Zr0.44Te0.41Si0.15O2 glass
functional: ML-r2SCAN+rVV10
remark: a learned potential made the glass
formation energy: -2.49 eV atom⁻¹

C20N25Ta55 glass (2.785 g/cc)
functional: ML-r2SCAN+rVV10
remark: a learned potential made the glass
formation energy: -0.38 eV atom⁻¹

Sn0.65Al0.19La0.09Hf0.07O1.86 glass
functional: ML-r2SCAN+rVV10
remark: a learned potential made the glass
formation energy: -2.30 eV atom⁻¹

glassy Ca78Cu7Ni15
functional: ML-r²SCAN
remark: a learned potential made the glass
formation energy: 0.03 eV atom⁻¹

glassy Ca4Co8P10Zr78
functional: ML-r²SCAN
remark: a learned potential made the glass
formation energy: -0.23 eV atom⁻¹

Si0.77La0.16Al0.07OxNy glass (N/(N+O) = 0.5)
functional: ML-r2SCAN+rVV10
remark: a learned potential made the glass
formation energy: -2.12 eV atom⁻¹

glassy Al20Co41Fe39
functional: ML-r²SCAN
remark: a learned potential made the glass
formation energy: -0.06 eV atom⁻¹

In0.71Zn0.15Sn0.14O1.495 glass
functional: ML-r2SCAN+rVV10
remark: a learned potential made the glass
formation energy: -1.74 eV atom⁻¹

Ge23Sb22Te55 glass
functional: ML-r2SCAN+rVV10
remark: a learned potential made the glass
formation energy: 0.04 eV atom⁻¹

Al0.42Hf0.23Ti0.19Si0.16O1.79 glass
functional: ML-r2SCAN+rVV10
remark: a learned potential made the glass
formation energy: -3.31 eV atom⁻¹

Ti0.44Nb0.39Zr0.17O2.195 glass
functional: ML-r2SCAN+rVV10
remark: a learned potential made the glass
formation energy: -3.17 eV atom⁻¹

amorphous Si48Ni39La8Zr5 oxynitride with 20% N
functional: ML-r2SCAN+rVV10
remark: a learned potential made the glass
formation energy: -2.33 eV atom⁻¹

Ca0.68Al0.32O1.16 glass
functional: ML-r2SCAN+rVV10
remark: a learned potential made the glass
formation energy: -3.21 eV atom⁻¹

Si0.4Hf0.31Al0.29O1.855 glass
functional: ML-r2SCAN+rVV10
remark: a learned potential made the glass
formation energy: -3.24 eV atom⁻¹

Si0.63Ba0.37OxNy glass (N/(N+O) = 0.11)
functional: ML-r2SCAN+rVV10
remark: a learned potential made the glass
formation energy: -2.93 eV atom⁻¹

Si0.59Sr0.26Zr0.15OxNy glass (N/(N+O) = 0.39)
functional: ML-r2SCAN+rVV10
remark: a learned potential made the glass
formation energy: -2.42 eV atom⁻¹

amorphous Ca68As32 oxide
functional: ML-r2SCAN+rVV10
remark: a learned potential made the glass
formation energy: -2.71 eV atom⁻¹

Hf0.64P0.21Y0.15O2.03 glass
functional: ML-r2SCAN+rVV10
remark: a learned potential made the glass
formation energy: -3.50 eV atom⁻¹

glassy B7Mn66P17Si10
functional: ML-r²SCAN
remark: a learned potential made the glass
formation energy: -0.17 eV atom⁻¹

glassy Cu26Fe52Nb22
functional: ML-r²SCAN
remark: a learned potential made the glass
formation energy: 0.18 eV atom⁻¹

amorphous Sb17Ge14Te69
functional: ML-r2SCAN+rVV10
remark: a learned potential made the glass
formation energy: 0.05 eV atom⁻¹

amorphous Ta52Zr25Ti23 oxide
functional: ML-r2SCAN+rVV10
remark: a learned potential made the glass
formation energy: -3.24 eV atom⁻¹

amorphous Hf59La32Sr9 oxynitride with 45% N
functional: ML-r2SCAN+rVV10
remark: a learned potential made the glass
formation energy: -2.75 eV atom⁻¹

Zr0.72Al0.18Ti0.1O1.91 glass
functional: ML-r2SCAN+rVV10
remark: a learned potential made the glass
formation energy: -3.56 eV atom⁻¹